Surrogate-model predictions

According to ML-estimated DFT-r2SCAN, Cu_{i} migration in TiO2 (space group I41/amd) (anatase, q = +3) has a migration barrier of 1.07 eV.

According to ML-estimated DFT-r2SCAN, Mn_{i} migration in Ge (space group Fd-3m) (diamond-cubic, q = +3) has a migration barrier of 0.62 eV.

According to surrogate DFT-r2SCAN, B migration by the interstitial mechanism in InGaAs2 (space group P-4m2) (ordered zinc-blende, charge -1) has a migration barrier of 0.97 eV.

According to ML-estimated DFT-r2SCAN, migration of the Cd_{Ta}–Va_{Ta} pair in Ta (space group Im-3m) (bcc) has a migration barrier of 1.03 eV.

At the ML-predicted DFT-r2SCAN level, Cr_{i} migration in GaN (space group P63mc) (wurtzite, q = +2) shows a migration barrier of 1.46 eV.

According to surrogate DFT-r2SCAN, W_{i} migration in Y3Al5O12 (space group Ia-3d) (garnet, q = 0) has a migration barrier of 1.22 eV.

At the ML-DFT-HSE06 level, Ba_{i} migration in YF3 (space group Pnma) (orthorhombic, q = +2) shows a migration barrier of 1.62 eV.

According to ML-predicted DFT-HSE06, Nb migration by the interstitial mechanism in ZrO2 (space group P21/c) (monoclinic, charge +4) has a migration barrier of 2.31 eV.